Estimates, from a fitted model

Columns: ML-estimated band gap energy [electron volts]; ML-estimated bulk modulus [GPa]; ML-estimated thermal conductivity k [W/mK]; ML-estimated zero-frequency dielectric constant
NaTmSe1.8S0.2 (R-3m, no. 166): 3.09, 44.4, 2.18, 12
Cu5Sn2Te6.8S0.2: 0.40, 50.0, 2.35, 14
Co2NdO5: 0.96, 155, 4.10, 15
InYTeO6: 4.04, 146, 6.3, 12
Ag2Tl2SnO4: 2.14, 42.3, 1.01, 15
Hg3SbS4I: 2.25, 26.1, 0.403, 26
Ba2Bi1.2As0.8Se5: 1.09, 37.8, 0.466, 40
Al4HgSb4Se: 1.34, 56, 3.06, 14